Surrogate-model predictions

ML-estimated HSE gives Zn on Zr's site next to a vacancy of Zr in HfZrO4 (Pc) (an ordered alloy) a binding energy for ($\mathrm{Zn_{Zr}}$-$\mathrm{V_{Zr}}$) (q = -2) formed from $\mathrm{Zn_{Zr}}$ (q = -2) + $\mathrm{V_{Zr}}$ (q = 0) (> 0 is attractive) of 0.8 eV.

ML-estimated HSE gives substitutional phosphorus on the oxygen site neighboring substitutional sodium on the zinc site (PO–NaZn) in wurtzite ZnO (P6$_{3}$mc, no. 186) a binding energy for neutral pair from neutral constituents (> 0 is attractive) of 1.76 eV.

estimated HSE gives a nickel interstitial defect neighboring a chromium interstitial defect ($\mathrm{Ni_{i}}$–$\mathrm{Cr_{i}}$) in rock-salt MgO a binding energy for ($\mathrm{Cr_{i}}$-$\mathrm{Ni_{i}}$) (q = +3) formed from $\mathrm{Cr_{i}}$ (q = +2) + $\mathrm{Ni_{i}}$ (q = +1) (> 0 is attractive) of -0.56 eV.

surrogate HSE gives substitutional barium on the silicon site neighboring substitutional boron on the silicon site (BaSi–BSi) in 4H-SiC a binding energy for ($\mathrm{B_{Si}}$-$\mathrm{Ba_{Si}}$) (q = 0) formed from $\mathrm{B_{Si}}$ (q = -1) + $\mathrm{Ba_{Si}}$ (q = +1) (> 0 is attractive) of 1.58 eV.

estimated HSE gives a chlorine interstitial defect neighboring substitutional cadmium on the gallium site ($\mathrm{Cl_{i}}$–$\mathrm{Cd_{Ga}}$) in wurtzite GaN (P6$_{3}$mc, no. 186) a binding energy for neutral pair from neutral constituents (> 0 is attractive) of 2.78 eV.

surrogate HSE predicts that substitutional antimony on the aluminum site neighboring substitutional rhenium on the aluminum site (SbAl–ReAl) in alpha-Al$_{2}$O$_{3}$ (R$\bar{3}$c, no. 167) has a binding energy for neutral pair from neutral constituents (> 0 is attractive) of 0.77 eV.

ML-predicted HSE predicts that a hydrogen interstitial defect neighboring substitutional carbon on the oxygen site ($\mathrm{H_{i}}$–$\mathrm{C_{O}}$) in cubic Y$_{2}$O$_{3}$ (Ia$\bar{3}$, no. 206) has a binding energy for ($\mathrm{C_{O}}$-$\mathrm{H_{i}}$) (q = -1) formed from $\mathrm{C_{O}}$ (q = 0) + $\mathrm{H_{i}}$ (q = -1) (> 0 is attractive) of 2.03 eV.

ML-HSE predicts that substitutional tungsten on the hafnium site neighboring substitutional lithium on the hafnium site (WHf–LiHf) in monoclinic HfO$_{2}$ has a binding energy for Fermi level in the middle of the gap (> 0 is attractive) of 1.75 eV.

ML-estimated HSE gives a vanadium interstitial defect neighboring a silicon-site vacancy in beta-Si$_{3}$N$_{4}$ (P6$_{3}$/m, no. 176) a binding energy for ($\mathrm{V_{Si}}$-$\mathrm{vanadium_{i}}$) (q = -1) formed from $\mathrm{V_{Si}}$ (q = -2) + $\mathrm{vanadium_{i}}$ (q = +1) (> 0 is attractive) of 5.4 eV.

ML-estimated HSE gives a silicon-site vacancy neighboring substitutional carbon on the zirconium site (VSi–CZr) in ZrSiO$_{4}$ (I4$_{1}$/amd, no. 141) a binding energy for ($\mathrm{C_{Zr}}$-$\mathrm{V_{Si}}$) (q = -5) formed from $\mathrm{C_{Zr}}$ (q = -1) + $\mathrm{V_{Si}}$ (q = -4) (> 0 is attractive) of 0.04 eV.

estimated HSE gives substitutional calcium on the gallium site neighboring substitutional boron on the gallium site (CaGa–BGa) in zinc-blende GaAs a binding energy for neutral pair from neutral constituents (> 0 is attractive) of 0.22 eV.

ML-estimated HSE gives substitutional tin on the tungsten site neighboring substitutional chlorine on the sulfur site (SnW–ClS) in 2H-WS$_{2}$ (P6$_{3}$/mmc, no. 194) a binding energy for neutral pair from neutral constituents (> 0 is attractive) of 1.78 eV.